formula & symmetry & theory & long-wavelength limit of the optical refractive index n∞ \\
\hline
Ag1 F4 V1 & I4/mcm & ML-r2SCAN shifted to the HSE06 gap & 1.7 \\
Ca5Mn2O8 & Immm & ML-r2SCAN+U shifted to the HSE06 gap & 2.0 \\